- Zr3Rh4Bi [Pm]: ML-r2SCAN square root of the mean-square Fermi velocity 3.1 ×10⁵ m/s
- Nb2MoTe6 [C2/m]: ML-r2SCAN+rVV10 square root of the mean-square Fermi velocity 2.7 ×10⁵ m/s
- SeCu3Al5 [Cmcm]: ML-r2SCAN square root of the mean-square Fermi velocity 7.3 ×10⁵ m/s
- Nb2Rh9La [P4/mmm]: ML-r2SCAN square root of the mean-square Fermi velocity 4.7 ×10⁵ m/s
- Cs2TlMnBr6 [Fm-3m]: ML-r2SCAN+U+rVV10 square root of the mean-square Fermi velocity 4.2 ×10⁵ m/s
- Y2Pt4CuAs3 [P-4m2]: ML-r2SCAN square root of the mean-square Fermi velocity 4.6 ×10⁵ m/s
- Co4Ag [Pma2]: ML-r2SCAN square root of the mean-square Fermi velocity 5.0 ×10⁵ m/s
- W3FeC4 [Pmm2]: ML-r2SCAN square root of the mean-square Fermi velocity 3.9 ×10⁵ m/s